Surrogate-model predictions

With ML-HSE06, we obtain for one Sb atom in place of a host C atom paired with a single As atom replacing Si at nearest-neighbour distance in 3C-SiC (F-43m) a binding energy (Fermi level at the valence band's top) of -0.61 eV.